Q: What does ML-r²SCAN+rVV10 give for melt-quenched amorphous Si₂₅.₉Mg₁₅.₂O₄₂.₄N₁₆.₅ (remark: a learned potential made the glass)?
A: The mass density is 2.79 g/cc.

Q: What does ML-r²SCAN+rVV10 give for amorphous Ga29Si15Mg7Te49 (remark: a learned potential made the glass)?
A: The mass density is 4.83 g/cc.

Q: What does ML-r²SCAN+rVV10 give for amorphous Ni49La27Ti15S9 oxide (remark: a learned potential made the glass)?
A: The mass density is 5.36 g/cc.

Task: estimate the ML-r²SCAN+rVV10 result for melt-quenched amorphous Zr₂₄.₆Si₁₂.₁O₄₃N₂₀.₃ (remark: a learned potential made the glass).
Answer: mass density 4.70 g/cc

Task: estimate the ML-r²SCAN+rVV10 result for amorphous Hf70La23Si7 oxynitride with 10% N (remark: a learned potential made the glass).
Answer: mass density 8.26 g/cc

Task: estimate the ML-r²SCAN+rVV10 result for amorphous Si7S58Se35 (remark: a learned potential made the glass).
Answer: mass density 2.77 g/cc

Q: What does ML-r²SCAN+rVV10 give for melt-quenched amorphous AgSbSe (atomic ratio Ag:Sb:Se = 40:34:26) (remark: a learned potential made the glass)?
A: The mass density is 7.15 g/cc.

Task: estimate the ML-r²SCAN+rVV10 result for melt-quenched amorphous AlHfTeSe (atomic ratio Al:Hf:Te:Se = 24:6:55:15) (remark: a learned potential made the glass).
Answer: mass density 5.05 g/cc

Task: estimate the ML-r²SCAN+rVV10 result for melt-quenched amorphous GaSiTe (atomic ratio Ga:Si:Te = 20:13:67) (remark: a learned potential made the glass).
Answer: mass density 4.97 g/cc

Task: estimate the ML-r²SCAN+rVV10 result for melt-quenched amorphous Zn₁₆.₈Sn₁₂.₃Ga₁₁.₉O₅₉.₁ (remark: a learned potential made the glass).
Answer: mass density 5.90 g/cc

Task: estimate the ML-r²SCAN+rVV10 result for melt-quenched amorphous Zn₁₈.₁Ga₁₆Sn₄.₂Si₃.₈O₅₈ (remark: a learned potential made the glass).
Answer: mass density 5.22 g/cc

Q: What does ML-r²SCAN+rVV10 give for melt-quenched amorphous Si₂₀.₁Al₁₀.₄Ba₆.₇O₆₂.₇ (remark: a learned potential made the glass)?
A: The mass density is 3.12 g/cc.

Task: estimate the ML-r²SCAN+rVV10 result for melt-quenched amorphous Si₂₃.₆Al₇Y₃.₃Zr₃O₅₁.₇N₁₁.₃ (remark: a learned potential made the glass).
Answer: mass density 3.11 g/cc

Q: What does ML-r²SCAN+rVV10 give for melt-quenched amorphous Si₂₁.₆Zn₁₄.₃B₂.₇O₆₁.₅ (remark: a learned potential made the glass)?
A: The mass density is 3.13 g/cc.

Task: estimate the ML-r²SCAN+rVV10 result for amorphous Al50La39Sc11 oxide (remark: a learned potential made the glass).
Answer: mass density 4.69 g/cc

Q: What does ML-r²SCAN+rVV10 give for melt-quenched amorphous NbAsSbS (atomic ratio Nb:As:Sb:S = 32:30:9:29) (remark: a learned potential made the glass)?
A: The mass density is 5.45 g/cc.

Q: What does ML-r²SCAN+rVV10 give for amorphous Hf59In41 oxynitride with 5% N (remark: a learned potential made the glass)?
A: The mass density is 8.51 g/cc.

Task: estimate the ML-r2SCAN result for amorphous W93N7 (remark: a learned potential made the glass).
Answer: mass density 16.65 g/cc

Q: What does ML-r²SCAN+rVV10 give for amorphous Sn44In56 (remark: a learned potential made the glass)?
A: The mass density is 6.46 g/cc.

Q: What does ML-r²SCAN+rVV10 give for melt-quenched amorphous Pb₂₃Ge₁₈O₅₉ (remark: a learned potential made the glass)?
A: The mass density is 6.79 g/cc.

Task: estimate the ML-r2SCAN result for a-CoNbW (atomic ratio Co:Nb:W = 65:30:5) (remark: a learned potential made the glass).
Answer: mass density 9.55 g/cc

Task: estimate the ML-r²SCAN+rVV10 result for melt-quenched amorphous Al₁₆.₆Si₁₅.₂B₅.₂O₆₃ (remark: a learned potential made the glass).
Answer: mass density 2.48 g/cc

Q: What does ML-r²SCAN+rVV10 give for amorphous Si88Zr12 oxynitride with 20% N (remark: a learned potential made the glass)?
A: The mass density is 2.75 g/cc.

Task: estimate the ML-r²SCAN+rVV10 result for melt-quenched amorphous Hf₁₃.₂Al₁₁.₅Ta₉.₁O₆₆.₃ (remark: a learned potential made the glass).
Answer: mass density 7.33 g/cc

Q: What does ML-r²SCAN+rVV10 give for amorphous Pd66Ti26Nb8 oxide (remark: a learned potential made the glass)?
A: The mass density is 5.34 g/cc.

Q: What does ML-r²SCAN+rVV10 give for amorphous Sb66Zr21Ca13 oxide (remark: a learned potential made the glass)?
A: The mass density is 5.35 g/cc.

Q: What does ML-r²SCAN+rVV10 give for amorphous As38Ga18S44 (remark: a learned potential made the glass)?
A: The mass density is 3.72 g/cc.

Task: estimate the ML-r²SCAN+rVV10 result for amorphous Hf87Y8Si5 oxide (remark: a learned potential made the glass).
Answer: mass density 8.85 g/cc

Q: What does ML-r2SCAN give for a-CoNiTaP (atomic ratio Co:Ni:Ta:P = 47:17:15:21) (remark: a learned potential made the glass)?
A: The mass density is 10.10 g/cc.

Task: estimate the ML-r²SCAN+rVV10 result for melt-quenched amorphous Ti₂₆.₇Bi₈O₆₅.₃ (remark: a learned potential made the glass).
Answer: mass density 5.34 g/cc

Q: What does ML-r²SCAN+rVV10 give for melt-quenched amorphous Hf₁₆Zr₁₀Sr₉.₂Al₄.₈O₄₃.₂N₁₆.₈ (remark: a learned potential made the glass)?
A: The mass density is 6.63 g/cc.

Q: What does ML-r²SCAN+rVV10 give for amorphous Hf82Al10Zr8 oxynitride with 19% N (remark: a learned potential made the glass)?
A: The mass density is 8.95 g/cc.